# A fitted model's guesses (not calculations)

Compound	Symmetry	System	Functional	Remark	Result
cubic K2PdCl6(111)/columbite MgNb2O6(100) interface	-	-	ML-r²SCAN+rVV10	this method failed a lab check	W_sep 0.59 J m⁻²
Al0.1875In0.8125Sb/Ga0.125In0.875Sb heterojunction, (001) orientation, at the in-plane lattice constant of In0.25Al0.75Sb	-	-	ML-HSE06 + spin-orbit coupling	this method failed a lab check	conduction band offset ΔE_c (positive if lower in the first layer) -0.27 eV
SiS2	P6_222	P_Si	an ML model of the study of a defect (r²SCAN, against HSE06's band edges, with one trapped carrier's self-interaction removed)	further charges may be stable	formation energy of the defect with the Fermi level at mid-gap, under growth conditions that favour it 0.94 eV
KThSe2F	P2_1/m	F vacancy diffusion, ion charge: -1, path: the easiest	ML-HSE06 on a learned potential's paths	-	migration energy ΔE_m 0.89 eV
magnesium titanium nitride MgTi4N5	Immm	-	ML-r²SCAN, quasi-harmonic to first order	-	mean linear thermal expansion coefficient at room temperature from r2SCAN 7.9 10⁻⁶/K
vanadium palladium carbide V4Pd2C3	R-3m	-	ML-r2SCAN	-	enthalpy of formation -0.50 eV/atom
Cu2CdSnS3Se	Cm	-	ML-HSE06 with spin-orbit coupling where it matters, averaged at 300 K, over all directions	-	⟨m_h*⟩ (HSE06) 0.81 m₀
a-HfSiO4 covered by Pt3Tc, with 4.5 interfacial O atoms per nm²	-	-	ML-r2SCAN	a learned potential made the glass; this method failed a lab check	effective gate work function φ_m,eff 5.88 eV